Properties predicted by machine learning for real and hypothetical materials

monoclinic Ca2AlFe3Pd10 (space group #12) by ML-DFT (r2SCAN) → volume 16.4 Å³ per atom
orthorhombic Mg4V3O7 (space group #71) by ML-r2SCAN+U → volume 9.60 Å³ per atom
C32H32Br2N4Ni (space group P-1) by ML-r2SCAN+rVV10 → volume 9.69 Å³ per atom
tetragonal CsKCaO2 (space group #107) by ML-DFT (r2SCAN) → volume 22.9 Å³ per atom